Approximate values from a learned model for real and hypothetical materials (not first-principles results):

ML-r2SCAN with HSE06 band edges predicts that Pt on O's site in Li4WO5 in P-1 (remark: further charges may be stable) has a donor level (+1/0) above E_v of 3.1 eV.

ML-r2SCAN with HSE06 band edges predicts that a vanadium atom occupying a Ti lattice site in triclinic TiCa₄N₄ in No. 2 (remark: further charges may be stable) has a donor level (+1/0) above E_v of 2.2 eV.